compound & space group & system & functional & remark & result \\
\hline
Fe4OsPt3O10 & Cmmm & - & ML-r2SCAN+U & - & modulus of hydrostatic compression 196 GPa \\
Na4GeO4 & Cmcm & - & ML-r2SCAN shifted to the HSE06 gap & - & predicted optical absorption onset relative to Eg 0.198 eV \\
BaLaRh2N2 & P-4m2 & - & ML-r2SCAN & - & minimum unscreened plasma frequency 1.11 eV \\
PdPt & P4/nmm & - & ML-r2SCAN & - & minimum unscreened plasma frequency 6.46 eV \\
Ca2GaSbO6 & P21/c & - & ML-r2SCAN+U & - & constant-volume specific heat capacity at 298 K 0.528 J/g·K \\
F-43m GaP(111)B on P63mc ZnO(0001)A & - & - & ML-r2SCAN+rVV10 with HSE06 band edges & - & electron barrier from ZnO into GaP 1.23 eV \\
Ba2Y2Tl2ReO10 & C2 & - & ML-r2SCAN shifted to the HSE06 gap & - & absorption threshold for vertical transitions at α = 10 μm⁻¹ 2.30 eV \\
amorphous tungsten indium zinc gallium oxide (In/(W+In+Zn+Ga) = 0.24, Zn/(W+In+Zn+Ga) = 0.14, Ga/(W+In+Zn+Ga) = 0.12) & - & - & ML-r2SCAN+rVV10 & a learned potential made the glass & average cation CN 5.06 \\
KGaGe3Se5 & Pna21 & - & ML-r2SCAN & - & ωLO,max 276 cm⁻¹ \\
Al3In3Co6Ag16F48 & P-4m2 & temp. 300 K & ML-r2SCAN+U & - & isochoric heat capacity per unit volume 2.68 MJ/(m³ K) \\
MgF2(100) (P42/mnm)/Sr4P2O(001) (I4/mmm) & - & - & ML-r2SCAN+rVV10 & - & interface dipole potential step ΔV 1.22 eV \\
Sr3PtAu3 & C2/m & - & ML-r2SCAN & - & Im ε_inter at ħω = 1 eV 20.6 \\
chlorosodalite (Na4Al3Si3O12Cl) & - & - & ML-r2SCAN shifted to the HSE06 gap & - & absorption threshold for vertical transitions at α = 1 μm⁻¹ 7.11 eV \\
Tb4AgGaC2 & P63/mmc & - & ML-r2SCAN & - & ρ0λ product 28.7 ×10⁻¹⁶ Ω m² \\
CaMg2Ti2O7 & Imm2 & (010) facet & ML-r2SCAN & - & predicted surface bandgap Eg 2.39 eV \\
MgMn2(BO3)2 & Pnma & - & ML-r2SCAN+U & - & highest spin moment in any atom-centred sphere 4.25 μ_B \\
Rb3LaAs2 & Ibam & - & ML-r2SCAN & - & non-SOC r2SCAN band gap 0.89 eV \\
C4H2OS4 & P21/c & - & ML-r2SCAN+rVV10 & - & predicted smallest direct gap 2.38 eV \\
CaTiO3(100) (orthorhombic perovskite type)–Pt(111) interface & - & - & ML-r2SCAN+rVV10 & - & metal–substrate distance 2.05 Å \\
K2BaAsH & P4/mmm & - & ML-r2SCAN+rVV10 & - & electron effective mass in the ab plane 0.47 mₑ \\
Y2MgAgC & P4/mmm & - & ML-r2SCAN & - & minimum principal-axis bare plasma energy ħω_p,min 3.31 eV \\
CrN2O7 & C2 & temp. 300 K & ML-r2SCAN+rVV10 & - & median velocity of the phonons responsible for heat conduction 2.54 km/s \\
AgGeSbS3 & P21/c & - & ML-r2SCAN shifted to the HSE06 gap & - & Δn(λ → ∞) 0.247 \\
Sr2IrRuO6 & I4/m & - & ML-r2SCAN & - & energy of zero-point lattice vibrations 58.0 meV per atom \\
KRbZnF5 & Pmmm & - & ML-r2SCAN shifted to the HSE06 gap & - & absorption threshold for vertical transitions at α = 10 μm⁻¹ 2.32 eV \\
La3In5HfO14 & P321 & - & ML-r2SCAN & - & maximum phonon gap width Δω_max 17 cm⁻¹ \\
BaBS3 & P21/c & - & ML-r2SCAN+rVV10 shifted to the HSE06 gap & - & Δn(λ → ∞) 0.29 \\
MnAl2 & Pnma & - & ML-r2SCAN & - & daylight transmission at 10 nm thickness 18.8 % \\
La2PtHf3Ga4 & P-4m2 & - & ML-r2SCAN & - & speed of sound (longitudinal) 3.86 km/s \\
Pt2Ge3(100) (Pnma)/BiGdO3(010) (Cc) & - & - & ML-r2SCAN+rVV10 & - & minimum distance across the interface d_min 1.83 Å \\
Ni2Ge(101) (Pnma)/BeF2(10-11) (P3121) & - & - & ML-r2SCAN+rVV10 & - & minimum distance across the interface d_min 1.99 Å \\
La20Ge6Te5Se9 & P2/m & - & ML-r2SCAN+rVV10 & - & minimum unscreened plasma frequency 2.27 eV \\